Estimates, from a fitted model

For each compound: ML-estimated formation enthalpy [eV/atom]; ML-estimated Debye temperature [kelvin]
Al$_5$I$_8$ (aluminum iodide): -0.66 120
Ca$_5$I$_2$O$_4$: -2.92 310
PbZrSe$_3$ (lead zirconium selenide): -1.10 180
Ba3CaH3I2Cl3: -1.92 200